Surrogate-model predictions

## CsCl-type ThTe(111)/B2 PrMg(110)
ML-predicted r2SCAN+rVV10 results
ideal work of separation (W_sep): 1.55 J/m^2

## P41212 TeO2(101) on R-3c TeO3(10-11)
ML-predicted r2SCAN+rVV10 results
ideal work of separation (W_sep): 1.12 J/m^2

## cubic YPt3(100)/cubic LuPd(111)
ML-predicted r2SCAN+rVV10 results
ideal work of separation (W_sep): 4.2 J/m^2

## cubic Fe(100)/α-MoB(001)
ML-predicted r2SCAN+rVV10 results
ideal work of separation (W_sep): 4.96 J/m^2

## orthorhombic ZrPtGe(001)/CsCl-type TbZn(111)
ML-predicted r2SCAN+rVV10 results
ideal work of separation (W_sep): 3.42 J/m^2

## cubic Ti2C(100)/cubic KMnF3(100)
ML-predicted r2SCAN+rVV10 results
remark: this method failed a lab check: work of separation
ideal work of separation (W_sep): 2.66 J/m^2

## Sc(0001) on GeO2(100) (rutile structure)
ML-predicted r2SCAN+rVV10 results
remark: this method failed a lab check: a work of adhesion's change between two substrates
separation work: 6.32 J/m^2

## tetragonal W2B(211)/tetragonal AlInP2(001) [zincblende (100)]
ML-predicted r2SCAN+rVV10 results
remark: this method failed a lab check: work of separation
ideal work of separation (W_sep): 2.34 J/m^2

## cubic Mo3Ga(111)/fluorite-type PtIn2(111)
ML-predicted r2SCAN+rVV10 results
ideal work of separation (W_sep): 2.78 J/m^2

## Im-3m Nb(100) on P63/mmc Lu(10-10)
ML-predicted r2SCAN+rVV10 results
ideal work of separation (W_sep): 3.22 J/m^2

## fluorite-type NiSi2(111)/cubic ScAs(100)
ML-predicted r2SCAN+rVV10 results
ideal work of separation (W_sep): 1.12 J/m^2

## tetragonal Si3Ge(112) [diamond structure (110)]/tetragonal InGaP2(112) [zincblende (110)]
ML-predicted r2SCAN+rVV10 results
ideal work of separation (W_sep): 2.42 J/m^2